Machine-learning estimates, not calculations

Within ML-estimated HSE06, Ta on Hf's site next to interstitial Mn in monoclinic HfO2 (P21/c) (remark: shallow levels aren't counted) is found to have a trap level E$_t$ − E$_v$ (+2/+3) of 2.43 eV.